A fitted model's guesses for real and hypothetical materials.

Calculations on amorphous Zn52In32Al16 oxide with ML-DFT (r2SCAN) (remark: a learned potential made the glass) yield a static dielectric constant of 13.1.
Calculations on amorphous Nb56Ge23Mo21 oxide with ML-DFT (r2SCAN) (remark: a learned potential made the glass) yield a static dielectric constant of 15.2.
Calculations on amorphous Si68Al32 oxynitride with 83% N with ML-DFT (r2SCAN) (remark: a learned potential made the glass) yield a static dielectric constant of 8.9.
Calculations on melt-quenched amorphous Al$_{36.7}$Si$_{6.5}$O$_{34.7}$N$_{22.2}$ with ML-DFT (r2SCAN) (remark: a learned potential made the glass) yield a static dielectric constant of 9.0.
With ML-DFT (r2SCAN), we obtain for amorphous Al66Si18Ba9W7 oxide (remark: a learned potential made the glass) a static dielectric constant of 8.0.
Calculations on melt-quenched amorphous Ga-doped SiO$_{2}$ (17 cation % Ga) with ML-DFT (r2SCAN) (remark: a learned potential made the glass) yield a static dielectric constant of 4.43.
With ML-DFT (r2SCAN), we obtain for amorphous Al80B16Zr4 oxynitride with 23% N (remark: a learned potential made the glass) a static dielectric constant of 8.8.
Calculations on melt-quenched amorphous Si$_{31.3}$B$_{3.9}$O$_{57.7}$N$_{7.1}$ with ML-DFT (r2SCAN) (remark: a learned potential made the glass) yield a static dielectric constant of 4.08.
With ML-DFT (r2SCAN), we obtain for melt-quenched amorphous Si$_{17.8}$Al$_{13.5}$Ta$_{5.1}$O$_{53.4}$N$_{10.2}$ (remark: a learned potential made the glass) a static dielectric constant of 7.37.
With ML-DFT (r2SCAN), we obtain for melt-quenched amorphous (Ge$_{0.87}$Hf$_{0.13}$)O$_{2}$ (remark: a learned potential made the glass) a static dielectric constant of 6.97.
Calculations on amorphous Si76Te13Bi11 oxynitride with 61% N with ML-DFT (r2SCAN) (remark: a learned potential made the glass) yield a static dielectric constant of 10.0.
With ML-DFT (r2SCAN), we obtain for amorphous P39N40H15O6 at 2.879 g/cm³ (remark: a learned potential made the glass) a static dielectric constant of 8.2.
Calculations on melt-quenched amorphous Ge-In-Sn-O (cation ratio Ge:In:Sn = 35:34:31) with ML-DFT (r2SCAN) (remark: a learned potential made the glass) yield a static dielectric constant of 12.9.
With ML-DFT (r2SCAN), we obtain for melt-quenched amorphous Y-Zr-O (cation ratio Y:Zr = 69:31) (remark: a learned potential made the glass) a static dielectric constant of 20.2.
Calculations on amorphous Si92Zr8 oxynitride with 22% N with ML-DFT (r2SCAN) (remark: a learned potential made the glass) yield a static dielectric constant of 5.50.
With ML-DFT (r2SCAN), we obtain for amorphous Pb79W13In8 oxide (remark: a learned potential made the glass) a static dielectric constant of 20.3.